K2OsO3 (P63/m) by ML-DFT (r2SCAN) → modulus of rigidity (G) 12.4 GPa
MoN on SiGe(110) by ML-DFT (r2SCAN) → interfacial energy γ -2.47 J/m2
CrWO6 (P21/c) by ML-DFT (r2SCAN) → ion-clamped dielectric constant 4.83
amorphous ZnH (atomic ratio Zn:H = 54:46, 2.156 g/cm3) by ML-DFT (r2SCAN) (remark: a learned potential made the glass) → static dielectric constant 14.8
amorphous Si49La39Sc12 oxynitride with 32% N by ML-DFT (r2SCAN) (remark: a learned potential made the glass) → energy of formation -2.72 eV/atom
Mn2GeSe3 (Imm2) by ML-r²SCAN, quasi-harmonic to first order → r²SCAN orientation-averaged coefficient of linear thermal expansion at 300 K 7.4 ppm/K
amorphous SbTeSe (atomic ratio Sb:Te:Se = 23:65:12) by ML-r²SCAN+rVV10 (remark: a learned potential made the glass) → Young's modulus of elasticity 20.5 GPa
TiN(100) (Fm-3m) on a GaAs(110) (F-43m) substrate by ML-r²SCAN+rVV10 with HSE06 band edges (remark: this method failed a lab check) → Schottky barrier Φ$_n$ 0.79 eV
ZrCo4Cu5 (P4/m) by ML-DFT (r2SCAN) → modulus of rigidity (G) 61 GPa
Mg6PdO8 (Fm-3m) by ML-DFT (r2SCAN) → ion-clamped dielectric constant 3.60
InGaAs (In fraction 0.3125)–GaAsSb (Sb fraction 0.125) heterointerface on GaAs(110) by ML-HSE06 + spin-orbit coupling (remark: this method failed a lab check) → band offset CBM(GaAs$_{0.875}$Sb$_{0.125}$) − CBM(In$_{0.3125}$Ga$_{0.6875}$As) 0.22 eV
VGa2Ge9N15Cl2 (P-1) by ML-r²SCAN+rVV10 → estimated electronic band gap 1.72 eV